Surrogate-model predictions

ML-predicted r²SCAN+rVV10 run on Cu(001)/Li₂SiO₃(100) (remark: this method failed a lab check: a work of adhesion's change between two substrates) finished: ideal work of separation (W_sep) = 0.52 J m-2
ML-predicted r²SCAN+rVV10 run on Cr₂O₃(011̄2)/t-ZrO₂(100) finished: separation work = 1.56 J m-2
ML-predicted r²SCAN+rVV10 run on Mo₃Ge(100)/NbP(001) finished: separation work = 5.09 J m-2
ML-predicted r²SCAN+rVV10 run on SrZn₂P₂(0001)/TaVO₅(010) finished: separation work = 0.61 J m-2